Machine-learning estimates for materials that may not exist (not calculations).

Calculations on LiMgBO3 in P-1 with ML-DFT-r2SCAN yield a static dielectric constant of 6.3. With ML-DFT-r2SCAN, we obtain for strontium magnesium silicide (SrMg3Si2) in Pmc2_1 a static dielectric constant of 27. Calculations on Fe(IO3)3 in P6_3 with ML-DFT-HSE06 yield a static dielectric constant of 11. With ML-r²SCAN and r²SCAN+rVV10, we obtain for GeO(IO3)2 in Cmc21 a static dielectric constant of 11. With ML-DFT-r2SCAN, we obtain for hafnium titanium oxide (HfTi2O6) in P4_2/mnm a static dielectric constant of 104. Calculations on cubic Sr2MgWO6 with ML-DFT-r2SCAN yield a static dielectric constant of 25. With ML-DFT-r2SCAN, we obtain for In2Hg5Pb5SeS12 in P-1 a static dielectric constant of 45. Calculations on lead praseodymium niobium oxide (Pb2PrNbO6) in C2/m with ML-r²SCAN and HSE06 yield a static dielectric constant of 93. Calculations on CuNi2(VO4)2 in P2_1/c with ML-r²SCAN+U and HSE06 yield a static dielectric constant of 9. Calculations on iron gallium oxide (Fe9Ga7O24) in P1 with ML-r²SCAN, with HSE06's ε∞ yield a static dielectric constant of 15. With ML-DFT-r2SCAN, we obtain for Sr4Li16HfSnO16 in P4/mmm a static dielectric constant of 13. With ML-DFT-r2SCAN, we obtain for BaSrZrTiN4 in Cc a static dielectric constant of 21.